Estimates from a network trained on simulations

Q: What does ML-r2SCAN+rVV10 give for CaZrV2O8 in Pna21?
A: The predicted band-gap energy is 3.23 eV.